{"formula": "C2H16N4O18V2U2", "sg": "P-1", "xc": "ML-r²SCAN+rVV10 shifted to the HSE06 gap", "Abbe number": 29.9}
{"formula": "germanium tetrachloride", "sg": "Pnma", "xc": "ML-r²SCAN+rVV10 shifted to the HSE06 gap", "Abbe number": 41.2}
{"formula": "ScNb(BO3)2", "sg": "R-3", "xc": "ML-r²SCAN shifted to the HSE06 gap", "Abbe number": 12.6}
{"formula": "TiH7C2O5", "sg": "P-1", "xc": "ML-r²SCAN+rVV10 shifted to the HSE06 gap", "Abbe number": 39.0}
{"formula": "Cs3Pu(BO3)2", "sg": "C2/m", "xc": "ML-r²SCAN shifted to the HSE06 gap", "Abbe number": 35.8}
{"formula": "GaV(PO4)2(SO4)", "sg": "Cc", "xc": "ML-r²SCAN shifted to the HSE06 gap", "Abbe number": 10.1}
{"formula": "Ca5Ge2N6", "sg": "C2/c", "xc": "ML-r²SCAN shifted to the HSE06 gap", "Abbe number": 17.9}
{"formula": "ZnNiZrO4", "sg": "Cmcm", "xc": "ML-r²SCAN+U shifted to the HSE06 gap", "Abbe number": 30.8}
{"formula": "La4Mg2MnCoO12", "sg": "P-1", "xc": "ML-r²SCAN+U shifted to the HSE06 gap", "Abbe number": 12.8}
{"formula": "C8H12Cl2CdGe6", "sg": "P21/c", "xc": "ML-r²SCAN+rVV10 shifted to the HSE06 gap", "Abbe number": 16.3}
{"formula": "Rb3Ca2F7", "sg": "I4/mmm", "xc": "ML-r²SCAN+U shifted to the HSE06 gap", "Abbe number": 94}
{"formula": "C8H18N2O4", "sg": "C2/m", "xc": "ML-r²SCAN+rVV10 shifted to the HSE06 gap", "Abbe number": 67}
{"formula": "Li2InAlS4", "sg": "I-4", "xc": "ML-r²SCAN+rVV10 shifted to the HSE06 gap", "Abbe number": 20.4}
{"formula": "YGaV2O8", "sg": "P-3m1", "xc": "ML-r²SCAN shifted to the HSE06 gap", "Abbe number": 27.3}
{"formula": "Ti(PO4)F", "sg": "C2/m", "xc": "ML-r²SCAN shifted to the HSE06 gap", "Abbe number": 20.3}
{"formula": "ZnGeF6", "sg": "P-31c", "xc": "ML-r²SCAN shifted to the HSE06 gap", "Abbe number": 100}